RbAgPtCl4 [#47]
functional: ML-r2SCAN + SOC
energy separation of the spin-split conduction bands: 0.0 meV

GaAlS3 [#62]
functional: ML-r2SCAN + SOC
energy separation of the spin-split conduction bands: 0.0 meV